# Properties predicted by machine learning for materials that may not exist (not first-principles results)

cubic TiN(100)/hexagonal MoS2(0001)
functional: ML-r²SCAN+rVV10
remark: this method failed a lab check
work of separation: 0.80 J/m²

In0.0625Al0.875Ga0.0625P/In0.5Al0.4375Ga0.0625P on GaAs0.8125P0.1875(001)
functional: ML-HSE06 + SOC
remark: this method failed a lab check
electron barrier from the first layer into the second: 0.36 eV

Mg9Al2P8 (Cc), Er incorporated on the Al sublattice, Δμ at the growth limit of lowest defect ΔHf
functional: ML-r²SCAN+rVV10 with HSE06 band edges
remark: further charges may be stable
formation energy with Fermi level in mid gap: 1.19 eV

amorphous Sn-Mg-Si-O (cation ratio Sn:Mg:Si = 53:24:23)
functional: ML-r²SCAN+rVV10
remark: a learned potential made the glass
formation energy: -2.26 eV/atom

Ba2LaSbO6 (R-3)
functional: ML-DFT (r2SCAN)
mean lattice thermal conductivity with one isotope of each element at 300 K by the Boltzmann equation in r2SCAN: 1.20 W/(m K)

a-Al2O3 with a largely disordered Zn3Pt overlayer
functional: ML-DFT (r2SCAN)
remark: a learned potential made the glass
unrelaxed work of separation: 1.27 J/m²

amorphous Hf47Zr41Lu12 oxide
functional: ML-r²SCAN+rVV10
remark: a learned potential made the glass
Young's modulus: 141 GPa

Al2In3Hg5P5S5 (R3m)
functional: ML-hybrid DFT (HSE06)
electronic permittivity: 8.02